Machine-learning estimates for known or invented materials.

With ML-r2SCAN, we obtain for the (010) surface of La3Ag2N (Cmmm) a surface energy γ of 0.71 J m-2.
Calculations on amorphous SiO2/HfO2 with an oxide layer of 75% Sc and 25% C with ML-r2SCAN (remark: a learned potential made the glass; this method failed a lab check; the HfO2 is largely crystalline) yield a V_t shift of -0.178 V.
Calculations on Ag with Tl in solid solution (750 K) with ML-r2SCAN yield a Gibbs energy of GB segregation of -0.23 eV.
Calculations on K7Hg(AsO4)(SO4)Te2 (P21) with ML-G0W0 with spin-orbit coupling yield an estimated E_g of 4.01 eV.
With ML-r2SCAN+rVV10, we obtain for trigonal Ba3TeSe2 (P-3m1) a hole effective mass of 0.84 m0.
With ML-HSE06, we obtain for amorphous 33.1Al2O3–47.5SiO2–10.8Y2O3–8.6TiO2 (mol%) (remark: a learned potential made the glass) an estimated E_gap (incl. tail states) of 4.80 eV.
With ML-r2SCAN, we obtain for the (110) surface plane of cubic CoAl (P213) an electron work function of 4.68 eV.
With ML-GW (G0W0 from r2SCAN), we obtain for tetragonal C3H12N12O2 (P-4m2) an estimated E_g of 7.44 eV.
Calculations on monolayer GeS on TaS2 with ML-r2SCAN+rVV10 with HSE06 band edges (remark: this method failed a lab check) yield a Schottky barrier to the conduction band of 2.23 eV.
Calculations on a Sb2Te (0001) contact on cesium lead chloride (100) with ML-r2SCAN+rVV10 with HSE06 band edges (remark: this method failed a lab check) yield a Schottky barrier to the conduction band of 1.04 eV.
Calculations on the (100) surface of BaLaCuTe3 (Pnma) with ML-r2SCAN yield a surface energy γ of 0.44 J m-2.
With ML-r2SCAN, we obtain for the (011) surface plane of orthorhombic Hf4MnC2 (Cmcm) a surface energy γ of 2.22 J m-2.
Calculations on antimony selenide (100) deposited on barium triselenide (001), coincidence cell 2 with ML-r2SCAN+rVV10 (remark: this method failed a lab check) yield a work of separation W_sep of 0.25 J m-2.
Calculations on the (0001) surface plane of hexagonal BaPd5 (P6/mmm) with ML-RPBE yield a RPBE adsorption energy of OH of -0.08 eV.
Calculations on a nitrogen vacancy in monoclinic N2TeS2 (C2/m) with ML-r2SCAN with HSE06 band edges (remark: further charges may be stable) yield an acceptor ionization energy (0/-1) of 0.80 eV.
Calculations on Cr on Si's site in Ca3SiO (Pnma) with ML-r2SCAN with HSE06 band edges (remark: further charges may be stable) yield a (+1/0) charge transition level above the VBM of 0.09 eV.